film of AlN (112̄0) on OsSi (110)
functional: ML-r2SCAN+rVV10 with HSE06 band edges
valence band step from OsSi to AlN: -2.92 eV

film of ZnTe (110) on ZnGa₂S₄ (100)
functional: ML-r2SCAN+rVV10 with HSE06 band edges
valence band step from ZnGa₂S₄ to ZnTe: 1.79 eV

film of MgH₂ (101) on ilmenite-type CaSnO₃ (011̄2)
functional: ML-r2SCAN+rVV10 with HSE06 band edges
valence band step from CaSnO₃ to MgH₂: 1.21 eV

film of CaS (100) on RbO (011)
functional: ML-r2SCAN+rVV10 with HSE06 band edges
valence band step from RbO to CaS: -2.20 eV

film of hexagonal CuI (101̄0) on Tb₂O₂Te (101)
functional: ML-r2SCAN+rVV10 with HSE06 band edges
remark: 4f levels left out
valence band step from Tb₂O₂Te to CuI: -0.59 eV

Fm-3m SrS(100) on Pnma CuSbS2(001)
functional: ML-r2SCAN+rVV10 with HSE06 band edges
valence band step from CuSbS₂ to SrS: -0.36 eV

film of HfSiO₄ (100) on ZnAs₂ (010)
functional: ML-r2SCAN+rVV10 with HSE06 band edges
valence band step from ZnAs₂ to HfSiO₄: -4.37 eV

C2/c Nb2O5(100) on P21/m HfSe3(001)
functional: ML-r2SCAN+rVV10 with HSE06 band edges
valence band step from HfSe₃ to Nb₂O₅: -2.66 eV